{"formula": "TbPtSi", "sg": "Pnma", "xc": "ML-r2SCAN meta-GGA", "plasmonic quality −ε1/ε2 at 633 nm": 0.0}
{"formula": "Hf2Ir", "sg": "Immm", "xc": "ML-r2SCAN meta-GGA", "largest spin moment within a sphere [μB]": 0.2}
{"formula": "Ti4VGe3", "sg": "P-31m", "xc": "ML-r2SCAN meta-GGA", "Young's modulus [GPa]": 220}
{"formula": "NaMgBO3", "sg": "C2/c", "xc": "ML-r2SCAN shifted to the HSE06 gap", "predicted onset above band gap [eV]": 0.80}
{"formula": "Tl4RhY3S8", "sg": "R-3m", "xc": "ML-r2SCAN+rVV10", "electron density of states mass [m_e]": 1.3}
{"formula": "Ag4P2S7", "sg": "C2/c", "case": "substitutional strontium impurity at the silver site, in the growth limit that most favours this defect", "xc": "ML-r2SCAN with HSE06 band edges", "remark": "further charges may be stable", "formation energy with Fermi level at valence band top (charge 0) [eV]": 2.2}
{"formula": "CsCuCl3", "sg": "P21/c", "xc": "ML-r2SCAN meta-GGA", "Poisson ratio": 0.29}
{"formula": "cubic RbH (110) with a trigonal V6C5 (0001) overlayer, lattice match 2", "xc": "ML-r2SCAN+rVV10", "shortest distance across [Å]": 1.6}
{"formula": "V5Ni6Ge", "sg": "P-3", "xc": "ML-r2SCAN meta-GGA", "largest atomic moment [μB]": 1.0}
{"formula": "Ag2AlBO4", "sg": "I-4", "xc": "ML-r2SCAN meta-GGA", "zero point energy [meV/atom]": 79}
{"formula": "TaAs2O6", "sg": "P42nm", "xc": "ML-r2SCAN+U", "predicted band gap with spin-orbit coupling [eV]": 1.5}
{"formula": "KMo2O2(AsO4)(As2O7)", "sg": "C2/c", "xc": "ML-r2SCAN+U", "elastic constant (C44) [GPa]": 21}
{"formula": "Ra5Sn2Ge2Bi6", "sg": "I4/mcm", "xc": "ML-r2SCAN meta-GGA", "density [g/cm³]": 7.7}
{"formula": "Ca3CoGa4O10", "sg": "Pca2_1", "xc": "ML-r2SCAN+U", "predicted least direct gap slope with log volume [eV]": -0.9}
{"formula": "hexagonal Sc2O2S (0001) with a β-MoTe2 (001) overlayer", "xc": "ML-r2SCAN+rVV10", "interface dipole [eV]": 0.0}
{"formula": "C18H16Cl2N4Ga", "sg": "P-1", "xc": "ML-r2SCAN+rVV10 shifted to the HSE06 gap", "refractive index at 589 nm": 2.0}
{"formula": "Mg5SeS4", "sg": "P3m1", "xc": "ML-r2SCAN meta-GGA", "largest shear thickness coupling k2 [%]": 9}
{"formula": "Ti3AuSb5", "sg": "P2/m", "xc": "ML-r2SCAN+rVV10", "daylight through a 10 nm film [%]": 20}
{"formula": "yttrium tantalate", "sg": "I4_1/a", "xc": "ML-r2SCAN meta-GGA", "hole Frohlich coupling": 5}
{"formula": "CaZn3Co4O12", "sg": "Im-3", "xc": "ML-r2SCAN+U", "remark": "probably metallic, and in good metals electrons carry most of the heat", "minimum lattice thermal conductivity [W/(m K)]": 2.0}
{"formula": "TaB in contact with AlSb (110)", "xc": "ML-r2SCAN with HSE06 band edges", "remark": "this method failed a lab check", "hole barrier [eV]": 0.7}
{"formula": "GaSi5", "sg": "R-3m", "xc": "ML-r2SCAN meta-GGA", "resistivity times mean free path along best axis [×10⁻¹⁶ Ω m²]": 35}
{"formula": "Na8PtO6", "sg": "R-3", "xc": "ML-r2SCAN shifted to the HSE06 gap", "birefringence at 589 nm": 0.024}
{"formula": "RbAs", "sg": "Imm2", "xc": "ML-r2SCAN meta-GGA", "elastic constant (C44) [GPa]": 5}
{"formula": "AlSiSe3", "sg": "P-31m", "xc": "ML-r2SCAN meta-GGA", "hole polaron mass [m_e]": 1.5}
{"formula": "Ba2LaPt", "sg": "P4/nmm", "xc": "ML-r2SCAN meta-GGA", "universal anisotropy index": 1.2}
{"formula": "amorphous Nb43B38Zr19 oxide", "xc": "ML-r2SCAN+rVV10", "remark": "a learned potential made the glass", "mean coordination of the cations": 4.9}
{"formula": "CdSnAsP", "sg": "I2_12_12_1", "xc": "ML-r2SCAN meta-GGA", "largest shear d [pC/N]": 2.1}
{"formula": "LaRhP", "sg": "P3m1", "xc": "ML-r2SCAN meta-GGA", "interband ε2 (1.5 eV)": 19}
{"formula": "Rb2Cu(CO3)2", "sg": "C2/m", "xc": "ML-r2SCAN meta-GGA", "Debye temperature of the mean phonon frequency [K]": 923}
{"formula": "Y14Ge4O29F5", "sg": "P1", "xc": "ML-r2SCAN meta-GGA", "volume [Å³/atom]": 13}
{"formula": "Ca6Mn5V2O3(PO4)(P2O7)5", "sg": "P1", "xc": "ML-r2SCAN+U", "Young's modulus [GPa]": 98}